# Predictions of a model fitted to DFT for known or invented materials (not calculations)

Q: What does ML-r2SCAN give for KLiGeO₃ (space group Pna2₁, orthorhombic)?
A: The width of the largest phonon bandgap is 99 cm^-1.

Q: What does ML-r2SCAN give for CuMg₂WO₆ (space group P1, triclinic)?
A: The width of the largest phonon bandgap is 42 cm^-1.

Q: What does ML-r2SCAN give for SrCaGa₂C₂ (space group P4mm, tetragonal)?
A: The width of the largest phonon bandgap is 419 cm^-1.

Q: What does ML-r2SCAN+U give for Ni₄SiGeO₈ (space group F4̄3m, cubic)?
A: The width of the largest phonon bandgap is 154 cm^-1.

Q: What does ML-r2SCAN+rVV10 give for Si₂GaSe₃ (space group P2₁/m, monoclinic)?
A: The width of the largest phonon bandgap is 52 cm^-1.

Q: What does ML-r2SCAN give for Sr₂CuCrO₃S (space group P4/nmm, tetragonal)?
A: The width of the largest phonon bandgap is 43 cm^-1.

Task: estimate the ML-r2SCAN result for V5Ir2O10 (space group C2221).
Answer: width of the largest phonon bandgap 8 cm^-1

Q: What does ML-r2SCAN+rVV10 give for KNiGeSb₃S₈ (space group P3̄, trigonal)?
A: The width of the largest phonon bandgap is 29 cm^-1.

Q: What does ML-r2SCAN give for Ca₂Ni(NdO₃)₂ (space group C2/m, monoclinic)?
A: The width of the largest phonon bandgap is 4 cm^-1.

Q: What does ML-r2SCAN give for Sr₂Sn (space group Pnma, orthorhombic)?
A: The width of the largest phonon bandgap is 3 cm^-1.

Task: estimate the ML-r2SCAN+U result for Ga(SeO₄)F (space group P1̄, triclinic).
Answer: width of the largest phonon bandgap 254 cm^-1

Task: estimate the ML-r2SCAN+rVV10 result for Pb₂BiBaTe₂O₃ (space group Pmmn, orthorhombic).
Answer: width of the largest phonon bandgap 54 cm^-1

Q: What does ML-r2SCAN give for Rb₂Ba₂Tm₄Sn₂Pb₂O₁₅ (space group P3̄, trigonal)?
A: The width of the largest phonon bandgap is 31 cm^-1.

Task: estimate the ML-r2SCAN result for NaAuTeSe₃ (space group P2₁/m, monoclinic).
Answer: width of the largest phonon bandgap 7 cm^-1

Task: estimate the ML-r2SCAN+U result for Rb₄Fe₉CuSe₆O₁₈F₂₁ (space group P1̄, triclinic).
Answer: width of the largest phonon bandgap 85 cm^-1

Q: What does ML-r2SCAN+U give for CaFeSn2O6 (space group P1)?
A: The width of the largest phonon bandgap is 13 cm^-1.

Q: What does ML-r2SCAN+rVV10 give for Sr₄Fe₂S₆I₅Cl₂ (space group Pmm2, orthorhombic)?
A: The width of the largest phonon bandgap is 120 cm^-1.

Q: What does ML-r2SCAN give for Y₂ScAlO₆ (space group P2₁/c, monoclinic)?
A: The width of the largest phonon bandgap is 28 cm^-1.

Task: estimate the ML-r2SCAN+rVV10 result for Ca₁₀Te₅Se₂S₃ (space group I4̄m2, tetragonal).
Answer: width of the largest phonon bandgap 1 cm^-1

Q: What does ML-r2SCAN give for SrYRh₁₀ (space group P1̄, triclinic)?
A: The width of the largest phonon bandgap is 0 cm^-1.

Q: What does ML-r2SCAN give for Li₂NdNbSi₂O₉ (space group P1̄, triclinic)?
A: The width of the largest phonon bandgap is 89 cm^-1.

Q: What does ML-r2SCAN give for RbNaGeO₃ (space group Pna2₁, orthorhombic)?
A: The width of the largest phonon bandgap is 138 cm^-1.

Task: estimate the ML-r2SCAN result for BaVNpO₆ (space group P3̄1c, trigonal).
Answer: width of the largest phonon bandgap 35 cm^-1

Q: What does ML-r2SCAN give for YIn3S6 (space group P21/m)?
A: The width of the largest phonon bandgap is 0 cm^-1.

Q: What does ML-r2SCAN+rVV10 give for MgHgCd2Se4 (space group I-42m)?
A: The width of the largest phonon bandgap is 78 cm^-1.

Q: What does ML-r2SCAN give for W2B (space group I4/mcm)?
A: The width of the largest phonon bandgap is 188 cm^-1.

Q: What does ML-r2SCAN give for NdCrOTe (space group P4/nmm, tetragonal)?
A: The width of the largest phonon bandgap is 50 cm^-1.

Task: estimate the ML-r2SCAN+rVV10 result for GaBr₃ (space group C2/m, monoclinic).
Answer: width of the largest phonon bandgap 43 cm^-1

Task: estimate the ML-r2SCAN+rVV10 result for TlFeOBr4 (space group C2).
Answer: width of the largest phonon bandgap 236 cm^-1

Task: estimate the ML-r2SCAN+U result for AgCu₆VMo₅O₂₄ (space group P1, triclinic).
Answer: width of the largest phonon bandgap 135 cm^-1

Q: What does ML-r2SCAN+U give for KCuAlO₃ (space group Pmma, orthorhombic)?
A: The width of the largest phonon bandgap is 44 cm^-1.

Q: What does ML-r2SCAN give for Eu₂HoTiO₆ (space group P2₁/c, monoclinic)?
A: The width of the largest phonon bandgap is 55 cm^-1.